Machine-learning estimates, not calculations

- hexagonal BN, nitrogen on the boron site adjacent to a boron vacancy: estimated HSE06 hybrid DFT (remark: shallow levels aren't counted) (-/2-) thermodynamic transition level below the conduction band edge 1.39 eV
- GaN, indium substituting for gallium adjacent to a nitrogen vacancy: ML-estimated HSE06 hybrid DFT binding energy Eb for (In_Ga–V_N) (q = 0) from In_Ga (q = 0) + V_N (q = 0) (energy released on pairing) 0.75 eV
- 4H-SiC, phosphorus substituting for carbon adjacent to a carbon vacancy: surrogate HSE06 hybrid DFT binding energy Eb for (P_C–V_C) (q = -1) from P_C (q = +1) + V_C (q = -2) (energy released on pairing) 1.9 eV
- monoclinic Ga2O3, barium substituting for gallium adjacent to chlorine substituting for oxygen: ML-HSE06 hybrid DFT (remark: shallow levels aren't counted) (2+/+) thermodynamic transition level below the conduction band edge 3.46 eV
- monoclinic HfO2, silver substituting for hafnium adjacent to an oxygen vacancy: surrogate HSE06 hybrid DFT binding energy Eb for neutral defects (energy released on pairing) 7.17 eV
- GaSb, scandium substituting for gallium adjacent to silicon substituting for gallium: ML-estimated HSE06 hybrid DFT binding energy Eb for neutral defects (energy released on pairing) 0.04 eV
- α-quartz SiO2 (P3_221), beryllium substituting for silicon adjacent to an oxygen vacancy: ML-estimated HSE06 hybrid DFT binding energy Eb for neutral defects (energy released on pairing) 5.35 eV
- ZnSe, zinc vacancy adjacent to interstitial oxygen: ML-estimated HSE06 hybrid DFT (remark: shallow levels aren't counted) (0/-) thermodynamic transition level above the valence band edge 0.84 eV
- AlN, germanium substituting for aluminum adjacent to strontium substituting for aluminum: ML-predicted HSE06 hybrid DFT binding energy Eb for EF at the VBM (energy released on pairing) -0.27 eV
- monoclinic ZrO2 (P21/c), Ag on Zr's site next to P on O's site: ML-predicted HSE06 hybrid DFT binding energy Eb for EF at the CBM (energy released on pairing) 0.01 eV
- In2O3 (Ia-3), migration of the yttrium interstitial, bixbyite, triply positive: ML-HSE06 hybrid DFT migration barrier 1.66 eV
- rutile (TiO2), niobium substituting for titanium adjacent to tellurium substituting for oxygen: ML-HSE06 hybrid DFT binding energy Eb for (Nb_Ti–Te_O) (q = 0) from Nb_Ti (q = 0) + Te_O (q = 0) (energy released on pairing) 0.09 eV
- GaP (F-43m), B migration by the interstitial mechanism, zinc-blende, charge +3: ML-estimated r2SCAN meta-GGA migration barrier 1.03 eV
- diamond (C), indium at a substitutional site adjacent to tin at a substitutional site: ML-predicted HSE06 hybrid DFT binding energy Eb for neutral defects (energy released on pairing) -0.02 eV
- ZrSiO4 (I4_1/amd), molybdenum substituting for silicon adjacent to interstitial lithium: ML-HSE06 hybrid DFT binding energy Eb for (Mo_Si–Li_i) (q = +3) from Mo_Si (q = +2) + Li_i (q = +1) (energy released on pairing) -0.51 eV
- SiGe (F-43m), migration of the tin interstitial, ordered zinc-blende, singly positive: ML-predicted r2SCAN meta-GGA migration barrier 1.36 eV
- MgO, gallium substituting for magnesium adjacent to potassium substituting for magnesium: ML-estimated HSE06 hybrid DFT binding energy Eb for neutral defects (energy released on pairing) 5.81 eV
- alpha-Al2O3 (R-3c), gallium substituting for aluminum adjacent to antimony substituting for aluminum: ML-estimated HSE06 hybrid DFT binding energy Eb for neutral defects (energy released on pairing) 0.11 eV
- Ge, magnesium at a substitutional site adjacent to nickel at a substitutional site: ML-HSE06 hybrid DFT binding energy Eb for neutral defects (energy released on pairing) 0.75 eV
- rhombohedral LaAlO3, nitrogen substituting for oxygen adjacent to titanium substituting for aluminum: ML-HSE06 hybrid DFT binding energy Eb for (N_O–Ti_Al) (q = +4) from N_O (q = +3) + Ti_Al (q = +1) (energy released on pairing) -0.48 eV
- cubic Sc2O3, arsenic substituting for oxygen adjacent to an oxygen vacancy: ML-estimated HSE06 hybrid DFT binding energy Eb for (As_O–V_O) (q = -1) from As_O (q = -1) + V_O (q = 0) (energy released on pairing) 0.65 eV
- Si, selenium at a substitutional site adjacent to interstitial vanadium: surrogate HSE06 hybrid DFT (remark: shallow levels aren't counted) (2+/+) thermodynamic transition level above the valence band edge 0.12 eV
- α-quartz GeO2, nitrogen substituting for oxygen adjacent to zinc substituting for germanium: ML-estimated HSE06 hybrid DFT (remark: shallow levels aren't counted) (0/-) thermodynamic transition level above the valence band edge 2.94 eV
- beta-Si3N4, arsenic substituting for nitrogen adjacent to gallium substituting for silicon: ML-estimated HSE06 hybrid DFT binding energy Eb for (As_N–Ga_Si) (q = -1) from As_N (q = 0) + Ga_Si (q = -1) (energy released on pairing) -0.02 eV